| crystal | space group | system | method | remark | result |
|---|---|---|---|---|---|
| orthorhombic Al2S6Tc | Pbcn | - | ML-HSE | - | estimated bandgap energy 1.1 eV |
| tetragonal Cu3GeTe4 | I-42m | - | ML-r²SCAN+rVV10 | - | formation enthalpy -0.1 eV atom⁻¹ |
| interface of In0.5Ga0.5As0.0625Sb0.9375 with In0.4375Al0.5625As0.6875Sb0.3125 on InP(001) | - | - | ML-HSE06 + spin-orbit coupling | this method failed a lab check | band offset CBM(second layer) − CBM(first layer) 0.1 eV |
| interface of AlP0.3125As0.6875 with Ge0.4375Si0.5625 on InP(001) | - | - | ML-HSE06 + spin-orbit coupling | this method failed a lab check | band offset CBM(second layer) − CBM(first layer) -0.3 eV |
| orthorhombic Ac4La2O6Te3 | Fmmm | (012) surface plane | ML-r²SCAN+rVV10 | - | ionization potential (IP) 3.8 eV |
| amorphous Al–Hf–O–N (22.6 at.% Al, 15.7 at.% Hf, 55 at.% O and 6.8 at.% N) | - | - | ML-r²SCAN | a learned potential made the glass | static dielectric constant ε_0 14 |
| HfB2 contact on N-terminated diamond (100) | - | - | ML-r²SCAN with HSE06 band edges | this method failed a lab check | Schottky barrier height for electrons 3.5 eV |
| C8H12O4 | P-1 | - | ML-HSE | - | electronic contribution to the dielectric constant 2.6 |
| monoclinic BaP2Sn | C2/c | - | ML-r²SCAN | - | estimated bandgap energy 1.3 eV |
| GaN/amorphous Si0.8Sr0.2O1.8 interface | - | - | ML-r²SCAN with hybrid band edges | a learned potential made the glass; this method failed a lab check | CBO (insulator relative to the semiconductor) 3.4 eV |
| monoclinic ErH31C9N2O14 | P2_1 | - | ML-DD-r²SCANH with spin-orbit coupling | 4f levels left out | estimated bandgap energy 9.4 eV |
| cubic KMgF3 (100) covered by hexagonal Tc (10-11), fit 2 | - | - | ML-r²SCAN+rVV10 | this method failed a lab check | interface separation energy 0.7 J/m² |